Estimates for ideal, clean interfaces

ML-predicted r²SCAN+rVV10 gives Hf(0001) bonded to InTaO4(010) (wolframite structure) (remark: this method failed a lab check: a work of adhesion's change between two substrates) a separation work of 3.33 J/m2. ML-predicted r²SCAN+rVV10 gives TaGe2(10-10) deposited on Ni3S2(10-11) an ideal work of separation (W_sep) of 2.24 J/m2. ML-predicted r²SCAN+rVV10 gives Ca(110) deposited on GdGaO3(100) (remark: this method failed a lab check: work of separation) an ideal work of separation (W_sep) of 1.56 J/m2. ML-predicted r²SCAN+rVV10 predicts that YZn(111) deposited on Cr(100) has an ideal work of separation (W_sep) of 2.64 J/m2.